# Machine-learning estimates for materials that may not exist (not first-principles results)

[ML-DFT-r2SCAN] RbTlTc2O8 [Pmn21]: εs = 8.0
[ML-DFT-r2SCAN] ScNb3S6 [P6322]: εs = 16.4
[ML-r²SCAN and r²SCAN+rVV10] ZnBeSi2N4 [Pc]: εs = 8.8
[ML-r²SCAN+rVV10] MgHg2Te3 [Cc]: εs = 15.6